compound & space group & method & estimated band gap with spin-orbit coupling [eV] \\
\hline
intermetallic Ba$_3$Sr$_2$La$_3$Pd$_{16}$ & Cm & ML-r2SCAN meta-GGA & 0.0 \\